Estimates for ideal, clean interfaces

CsCl-type LiTl(110)/SiC(110) [F-43m] by ML-predicted r2SCAN+rVV10 (remark: this method failed a lab check: work of separation) -> ideal work of separation 1.74 J m⁻²
tetragonal Zr3Te(110)/cubic GeTe(100) by ML-predicted r2SCAN+rVV10 (remark: this method failed a lab check: work of separation) -> ideal work of separation 3.13 J m⁻²
cubic ScSb(100)/fcc Ni(111) by ML-predicted r2SCAN+rVV10 -> ideal work of separation 2.72 J m⁻²
cubic ScAl3(100)/cubic RbI(100) by ML-predicted r2SCAN+rVV10 (remark: this method failed a lab check: work of separation) -> ideal work of separation 0.29 J m⁻²
orthorhombic Pd3Te2(021)/hexagonal La(0001) by ML-predicted r2SCAN+rVV10 -> ideal work of separation 3.01 J m⁻²
cubic VN(100)/AlB2-type YbSi2(11-21) by ML-predicted r2SCAN+rVV10 -> ideal work of separation 1.29 J m⁻²
rhombohedral NiS(02-21)/orthorhombic Mo2C(010) by ML-predicted r2SCAN+rVV10 -> ideal work of separation 3.08 J m⁻²
Ir(111) coating on Ta-terminated Ta2N(10−11) by ML-predicted r2SCAN+rVV10 (remark: this method has passed no lab check, and failed one on pairs that react) -> ideal work of separation 5.74 J m⁻²
tetragonal Ba3In2O6(001)/zinc-blende AlSb(100) by ML-predicted r2SCAN+rVV10 -> ideal work of separation 1.6 J m⁻²
hexagonal Ru(0001)/rhombohedral RbLaS2(0001) by ML-predicted r2SCAN+rVV10 (remark: this method failed a lab check: work of separation) -> ideal work of separation 0.35 J m⁻²
Pnma CoB(210) on Pnma LaScO3(100) by ML-predicted r2SCAN+rVV10 (remark: this method failed a lab check: work of separation) -> ideal work of separation 1.44 J m⁻²
orthorhombic Ag2BaSnS4(001)/tetragonal K2PtCl4(001) by ML-predicted r2SCAN+rVV10 -> ideal work of separation 0.23 J m⁻²